A fitted model's guesses for real and hypothetical materials:

crystal & method & remark & static dielectric constant \\
\hline
Se0.46Ge0.4Te0.14 glass & ML-r²SCAN & a learned potential made the glass & 15 \\
Hf0.62La0.23Ta0.15Ox glass & ML-r²SCAN & a learned potential made the glass & 21 \\
aluminum germanium oxynitride glass (Al0.52Ge0.48O1.309N0.287) & ML-r²SCAN & a learned potential made the glass & 9 \\
Zr0.53La0.38Si0.09Ox glass & ML-r²SCAN & a learned potential made the glass & 23 \\